Surrogate-model predictions

* AlAs in F-43m, P atom at an interstitial site carrying total charge +1, zinc-blende: estimated r2SCAN diffusion barrier 0.84 eV
* fcc Ir, S_Ir + V_Ir complex: ML-estimated r2SCAN rate-limiting migration barrier 1.63 eV
* wurtzite BeO, +1 state of As on the O site paired with a O vacancy: ML-predicted HSE06 migration barrier 3.54 eV
* zinc-blende CdTe, Mo atom at an interstitial site, q = 0: ML-estimated r2SCAN energy barrier for diffusion (excluding formation) 0.67 eV
* zinc-blende GaAs, Be_int with charge 0: ML-estimated r2SCAN migration energy 0.85 eV
* SnO in P4/nmm, interstitial K diffusion, tetragonal, charge +1: estimated r2SCAN migration barrier 0.53 eV
* HfO2, -3 state of P(i), polar orthorhombic: ML-predicted r2SCAN kinetic barrier to long-range diffusion 1.3 eV
* Ge in Fd-3m, Cd hopping via vacancies, diamond-cubic, on Ge's site, paired with a vacancy of Ge, charge -1: surrogate HSE06 activation energy for migration 1.16 eV
* SiC in F-43m, 0 state of Nb_C + V_C complex, 3C: estimated r2SCAN diffusion barrier 5.25 eV
* Si in Fd-3m, vacancy-assisted C on Si sites (with V_Si) with charge 0, diamond-cubic: ML-predicted r2SCAN hopping barrier for long-range diffusion 2.68 eV
* GaSb, Si_Ga + V_Ga complex carrying total charge -2, zinc-blende: surrogate r2SCAN migration energy 1.86 eV
* Si3N4, interstitial Ti atom in the +1 charge state, β-phase: ML-r2SCAN energy barrier for diffusion (excluding formation) 0.94 eV
* cubic BN, N-site Cl with an adjacent N vacancy, q = +1: ML-estimated HSE06 diffusion barrier 7.77 eV
* Ta in Im-3m, substitutional Te on the Ta sublattice diffusing with a Ta vacancy, bcc: ML-predicted r2SCAN migration barrier 1.12 eV
* AlN, Fe_Al bound to a nearest-neighbour Al vacancy in the -1 charge state, wurtzite: surrogate HSE06 kinetic barrier to long-range diffusion 2.82 eV
* Cu2O in Pn-3m, +2 state of interstitial Cd, cuprite: ML-estimated r2SCAN migration barrier 0.36 eV